Sn2Se3 (P21/m) by ML-r2SCAN+rVV10 → bulk over shear modulus 1.90